# Approximate values from a learned model for possibly hypothetical materials

Y3Si2Ag7MoIr9 [C2/c] was studied in ML-PBEsol+SOC, where its ρ(300 K) equals 71 uOhm cm.
Within ML-r2SCAN meta-GGA, the yttrium tantalum vanadium boride Y2TaVB8 [P-1] is found to have a ρ(300 K) of 22 uOhm cm.